Q: What does ML-r2SCAN+rVV10 give for monoclinic Y4AsBiS2 (P2/m, no. 10)?
A: The single-crystal elastic constant C13 is 55 GPa.

Task: estimate the ML-r2SCAN result for HfMnAl5 (P4/mmm).
Answer: single-crystal elastic constant C13 65 GPa

Q: What does ML-r2SCAN give for TiBi2B4 (Immm)?
A: The single-crystal elastic constant C13 is 17 GPa.

Q: What does ML-r2SCAN give for trigonal Rh3Sn3Mg2Sr13 (P3m1, no. 156)?
A: The single-crystal elastic constant C13 is 16 GPa.

Q: What does ML-r2SCAN give for Ru2Cr2IrPtGa2 (P-3m1)?
A: The single-crystal elastic constant C13 is 140 GPa.

Q: What does ML-r2SCAN give for Mo3Ag5 (Amm2)?
A: The single-crystal elastic constant C13 is 102 GPa.

Task: estimate the ML-r2SCAN result for monoclinic CuNaKSb2O7 (P21/c, no. 14).
Answer: single-crystal elastic constant C13 52 GPa

Task: estimate the ML-r2SCAN result for Sr4Al3Ag3C2 (P-42m).
Answer: single-crystal elastic constant C13 30 GPa

Task: estimate the ML-r2SCAN result for monoclinic CuCaBaS3 (C2/m, no. 12).
Answer: single-crystal elastic constant C13 33 GPa

Task: estimate the ML-r2SCAN result for Sr6Rh2Pd (P-3m1).
Answer: single-crystal elastic constant C13 18 GPa

Q: What does ML-r2SCAN give for rhombohedral MgZnRh4Sc2 (R-3m, no. 166)?
A: The single-crystal elastic constant C13 is 105 GPa.

Q: What does ML-r2SCAN give for hexagonal Au3Co2Zr3 (P-62m, no. 189)?
A: The single-crystal elastic constant C13 is 104 GPa.

Q: What does ML-r2SCAN+rVV10 give for hexagonal CuSc6Sb2 (P-62m, no. 189)?
A: The single-crystal elastic constant C13 is 53 GPa.

Task: estimate the ML-r2SCAN result for triclinic Ge2Cu2TlCl12 (P-1, no. 2).
Answer: single-crystal elastic constant C13 7 GPa

Task: estimate the ML-r2SCAN result for orthorhombic PdFeB2 (Pmn21, no. 31).
Answer: single-crystal elastic constant C13 156 GPa

Q: What does ML-r2SCAN give for LaSc9Al3Ga3Ag2 (P-42m)?
A: The single-crystal elastic constant C13 is 52 GPa.